crystal, symmetry, system, theory, isotopically pure κph [W/m-K]
CsTmSiTe4, P212121, calculated at 300 K, ML-r2SCAN+rVV10, 0.50
In11Ga3As14, R3, calculated at 300 K, ML-r2SCAN, 11.7